Estimated by a model fitted to DFT

[ML-estimated r2SCAN+rVV10] P-31m Ta2N(10-10) on P-31c Ti3O(10-10): work of separation per unit area = 5.83 J/m^2
[ML-estimated r2SCAN+rVV10] ThNi2 (10-10)/SrF2 (110) interface (remark: this method failed a lab check: work of separation): work of separation per unit area = 1.08 J/m^2
[ML-estimated r2SCAN+rVV10] YPo (100)/TaP (001) interface: work of separation per unit area = 2.09 J/m^2
[ML-estimated r2SCAN+rVV10] Zr2Se (110)/Al2TiO5 (010) interface (remark: this method failed a lab check: work of separation): work of separation per unit area = 2.07 J/m^2
[ML-estimated r2SCAN+rVV10] Im-3m Cs(100) on C2/m Nb6C5(021): work of separation per unit area = 0.95 J/m^2
[ML-estimated r2SCAN+rVV10] Al (111) in contact with VB (111) (remark: this method has passed no lab check, and failed one on pairs that react): interface separation energy = 3.54 J/m^2
[ML-estimated r2SCAN+rVV10] NdCd (110)/YIr2 (100) interface: work of separation per unit area = 3.06 J/m^2
[ML-estimated r2SCAN+rVV10] Cu2GeTe3 (010)/SiSe2 (110) interface (remark: this method failed a lab check: work of separation): work of separation per unit area = 0.25 J/m^2
[ML-estimated r2SCAN+rVV10] Pm-3m Po(100) on I41/amd Zr9S2(001): work of separation per unit area = 3.18 J/m^2
[ML-estimated r2SCAN+rVV10] F-43m HoNiSb(110) on P21/m PbTi3O7(100): work of separation per unit area = 1.14 J/m^2
[ML-estimated r2SCAN+rVV10] YCuO2 (10-10)/K2PtS2 (011) interface: work of separation per unit area = 0.59 J/m^2
[ML-estimated r2SCAN+rVV10] CaZrO3 (100)/Bi2Al4O9 (010) interface: work of separation per unit area = 0.65 J/m^2
[ML-estimated r2SCAN+rVV10] Fm-3m Rb2S(110) on Fm-3m BaS(100): work of separation per unit area = 0.4 J/m^2
[ML-estimated r2SCAN+rVV10] IrSi (011)/SrBr2 (110) interface (remark: this method failed a lab check: work of separation): work of separation per unit area = 0.55 J/m^2
[ML-estimated r2SCAN+rVV10] Au(001) on CaCO3(10−14) (calcite structure) (remark: this method failed a lab check: a work of adhesion's change between two substrates): interface separation energy = 0.57 J/m^2
[ML-estimated r2SCAN+rVV10] Pd (111) in contact with LaInO3 (100) (remark: this method failed a lab check: a work of adhesion's change between two substrates): interface separation energy = 1.63 J/m^2
[ML-estimated r2SCAN+rVV10] TiAlN2 (001) [rock salt (100)]/NiAl (110) interface: work of separation per unit area = 2.39 J/m^2
[ML-estimated r2SCAN+rVV10] Pd13Te3 (111)/GaSb (111)B interface (remark: this method failed a lab check: work of separation): work of separation per unit area = 2.74 J/m^2
[ML-estimated r2SCAN+rVV10] Fm-3m Ir(111) on P3121 AlAsO4(0001) (remark: this method failed a lab check: work of separation): work of separation per unit area = 1.04 J/m^2
[ML-estimated r2SCAN+rVV10] ZrB2 (10-11)/YMg (110) interface: work of separation per unit area = 2.6 J/m^2
[ML-estimated r2SCAN+rVV10] I4/m Nb21S8(100) on Fm-3m Cu(111): work of separation per unit area = 2.78 J/m^2
[ML-estimated r2SCAN+rVV10] ScAlO3 (100)/MgWO4 (110) interface: work of separation per unit area = 1.58 J/m^2
[ML-estimated r2SCAN+rVV10] orthorhombic SrZrO3 (010)/PbBrF (001) interface: work of separation per unit area = 0.53 J/m^2
[ML-estimated r2SCAN+rVV10] AuSn4 (001)/HfB2 (0001) interface: work of separation per unit area = 3.25 J/m^2
[ML-estimated r2SCAN+rVV10] LaBi (100)/KAs (001) interface (remark: this method failed a lab check: work of separation): work of separation per unit area = 0.41 J/m^2
[ML-estimated r2SCAN+rVV10] VRh3 (111)/BiOCl (001) interface (remark: this method failed a lab check: work of separation): work of separation per unit area = 0.75 J/m^2
[ML-estimated r2SCAN+rVV10] BaMoO3 (111)/V (100) interface: work of separation per unit area = 3.29 J/m^2
[ML-estimated r2SCAN+rVV10] BaNb4O6 (001)/CdSnP2 (100) interface (remark: this method failed a lab check: work of separation): work of separation per unit area = 0.75 J/m^2
[ML-estimated r2SCAN+rVV10] PbBr2 (100)/K2UO4 (001) interface: work of separation per unit area = 0.26 J/m^2
[ML-estimated r2SCAN+rVV10] VNi3 (112)/RuAl (110) interface: work of separation per unit area = 5 J/m^2
[ML-estimated r2SCAN+rVV10] Ru (10-11)/LaH2 (110) interface: work of separation per unit area = 2.42 J/m^2
[ML-estimated r2SCAN+rVV10] YSe (100)/BaSnO3 (100) interface (remark: this method failed a lab check: work of separation): work of separation per unit area = 3.48 J/m^2